Estimated by a model fitted to DFT

surrogate r2SCAN+rVV10 run on Immm LiC(101) on P-3m1 AgScSe2(0001) finished: work of separation W_sep = 0.87 J/m^2
surrogate r2SCAN+rVV10 run on Pnnm FeSe2(101) on Pm-3m RbGeI3(110) finished: work of separation W_sep = 0.3 J/m^2
surrogate r2SCAN+rVV10 run on YGa₂(11-20) on Mo₂GaC(0001) finished: work of separation W_sep = 3.9 J/m^2
surrogate r2SCAN+rVV10 run on interface between Mo(110) and SrMoO₄(001) (remark: this method failed a lab check: a work of adhesion's change between two substrates) finished: work of separation W_sep = 1.52 J/m^2